To the reader: each result here is what a machine-learned model estimates the named functional would give, not a calculation or measurement. Some random noise has been added.

Note that the ML-estimated r2SCAN energy of segregation (dopant at the optimal interface site minus dopant in the semiconductor) for interstitial titanium at the boundary between SiGe(110) and a film of Gd3Si5 (AlB2 type with ordered vacancies) (remark: an idealized interface) is -2.2 eV.
This section concerns Ca on In's site next to interstitial Au in CuAu-I ordered InGaAs2 (P-4m2, an ordered alloy), whose association energy (> 0 is attractive) for neutral defects in ML-estimated HSE06 is 1.4 eV.
The ML-estimated r2SCAN prediction for the interfacial work of separation (both surfaces relaxed, impurity retained by the one that binds it more strongly) of NiAl(110) on rock salt-structured HfN(001) with 0.19 ML of fluorine where the two meet (remark: not checked against measurements) is 0.6 J/m².
The energy of segregation (dopant at the optimal interface site minus dopant in the semiconductor) for a single titanium interstitial at the boundary between Si(110) and a film of Al (remark: an idealized interface), according to ML-estimated r2SCAN, is about -1.98 eV.
Next is diamond cubic Si (Fd-3m) containing the silver interstitial attached to a monovacancy with four Sn substituted in its first shell, where ML-estimated HSE06 puts the neutral-interstitial binding energy at about 1.6 eV.
The ML-estimated HSE06 number for the binding energy of the added interstitial of one zirconium atom in an interstitial position trapped by a single Se3V defect in Si (remark: all defects neutral) is 2.2 eV.
For amorphous HfTiO4 on Si(001) with vanadium at an interstitial site at the interface (remark: an idealized interface; a learned potential made the glass), ML-estimated r2SCAN gives the dopant segregation energy as about -0.21 eV.
Within the ML-estimated HSE06 approximation, the binding energy (positive if they attract) (between neutral defects) for a pair made of substitutional Sb on the O site and substitutional Ag on the Ti site in anatase (titania) takes the value about 5.31 eV.
System: the interface between W(110) and molybdenum disilicide-structured MoSi2(101) containing 6.8 sulfur atoms per square nanometre (remark: this method has passed no lab check, and failed one on pairs that react); functional: ML-estimated r2SCAN+rVV10; work of separation after relaxation: about 1.3 J/m².
The ML-estimated HSE06 value of the binding energy E_b (neutral pair from neutral constituents, isolated defects minus complex) for the complex formed by Pd incorporated on the Ge sublattice and a S interstitial defect in zinc-blende SiGe (F-43m, No. 216, an ordered alloy) is 1.23 eV.
With the ML-estimated r2SCAN+rVV10 functional, the interfacial work of separation for the interface between In(101) and B-terminated aluminium diboride-structured MgB2(0001) containing 8.2 zirconium atoms per square nanometre (remark: this method has passed no lab check, and failed one on pairs that react) works out to 3.02 J/m².
This section concerns Au(001) on MnP-structured NiSi(011) with phosphorus at an areal density of 13.1 nm^-2 between them (remark: not checked against measurements), whose film-substrate work of separation (including relaxation, with the impurity remaining on the surface where it is more stable) in ML-estimated r2SCAN is about 1.0 J/m².
With ML-estimated HSE06, the E_bind (positive means attraction) for neutral defects for the (Pd_{i} + P_{Ge}) complex in α-quartz GeO2 (P3121, No. 152) is about 1.5 eV.
As for the Na(i)–Ti(i) pair in θ-Al2O3 (C2/m), the binding energy (positive if they attract) (between neutral defects) with ML-estimated HSE06 comes out at about 0.7 eV.
For a palladium interstitial neighboring titanium on a lattice site in diamond-cubic germanium (No. 227), we find the ML-estimated HSE06 binding energy of the complex (isolated defects minus complex) for neutral pair from neutral constituents to be 1.71 eV.
